Properties predicted by machine learning for possibly hypothetical materials.

With an ML model of the study of adsorption in HSE06+D4 (starting from r2SCAN+rVV10's structures), we obtain for a (10-11)-oriented surface of Ba2ZnTeO6 (space group R-3m) an adsorption energy of S by HSE06+D4 of 0.4 eV.

Calculations on the (40-1) surface of TmNbBi2O7 (space group C2/c) (from the bulk band edges) with ML-r2SCAN+U (remark: 4f levels left out) yield an ionization potential of 6.1 eV.

Calculations on a Bi (0001) contact to monolayer Bi2Te3 with ML-r2SCAN+rVV10 with HSE06 band edges (remark: this method failed a lab check) yield an electron barrier of -0.7 eV.

With ML-r2SCAN, we obtain for a crystalline Mo3WN4 gate electrode on a-Al2O3, with 7 O/nm² at the interface (remark: a learned potential made the glass) a unrelaxed work of separation of 2.8 J/m².

Calculations on C2H6F3POSi (space group P2_1/c) with ML-r2SCAN+rVV10 yield a formation energy of -1.3 eV per atom.

With ML-r2SCAN+rVV10, we obtain for W (110) [Im-3m] on trigonal Mg3Sb2 (0001), coincidence cell 2 (remark: this method failed a lab check) a work of separation of 2.1 J/m².

With ML-r2SCAN with hybrid band edges, we obtain for the a-Zr0.6Si0.4O2/monolayer MoSe2 insulator-semiconductor interface (remark: a learned potential made the glass; this method failed a lab check) an electron barrier of 1.6 eV.

Calculations on Se11S (space group P2) with ML-r2SCAN yield an electronic permittivity by r2SCAN of 9.